Surrogate-model predictions

{"compound": "elemental silicon", "system": "nearest-neighbor C_i–P_Si pair", "method": "ML-predicted hybrid DFT (HSE06)", "remark": "shallow levels aren't counted", "transition level above valence band (+1/0) [eV]": 0.57}
{"compound": "2H-WS2", "space_group": "P63/mmc", "system": "La on W's site next to N on S's site", "method": "estimated hybrid DFT (HSE06)", "remark": "shallow levels aren't counted", "transition level above valence band (-1/-2) [eV]": 0.95}
{"compound": "CuAu-I ordered InGaAs2", "space_group": "P-4m2", "system": "Li on Ga's site next to interstitial Fe, an ordered alloy", "method": "ML-predicted hybrid DFT (HSE06)", "binding energy (positive if they attract) (Li_Ga(-1) + Fe_i(+1) → Li_Ga–Fe_i(0)) [eV]": 1}
{"compound": "gallium mononitride", "system": "nearest-neighbor Nb_Ga–Cd_Ga pair", "method": "surrogate hybrid DFT (HSE06)", "binding energy (positive if they attract) (between neutral defects) [eV]": 2.92}
{"compound": "rutile tin(IV) oxide", "system": "nearest-neighbor Li_i–Be_Sn pair", "method": "ML-estimated hybrid DFT (HSE06)", "remark": "shallow levels aren't counted", "transition level above valence band (0/-1) [eV]": 0.92}
{"compound": "elemental ruthenium", "system": "diffusion of the N_Ru-v_Ru complex", "method": "ML-DFT (r2SCAN)", "migration barrier [eV]": 1.67}
{"compound": "monoclinic zirconium oxide", "system": "nearest-neighbor Mn_i–v_O pair", "method": "ML-predicted hybrid DFT (HSE06)", "remark": "shallow levels aren't counted", "transition level above valence band (+3/+2) [eV]": 2.94}
{"compound": "cubic scandium(III) oxide", "system": "nearest-neighbor Cl_O–Be_Sc pair", "method": "surrogate hybrid DFT (HSE06)", "remark": "shallow levels aren't counted", "transition level above valence band (0/-1) [eV]": 5.51}